Surrogate-model predictions

ML-r2SCAN+rVV10 gives Sr(001) on YF3(111) (β-YF3 structure) (remark: this method failed a lab check: a work of adhesion's change between two substrates) a reversible work per unit area to separate the interface into two free surfaces of 0.76 J/m².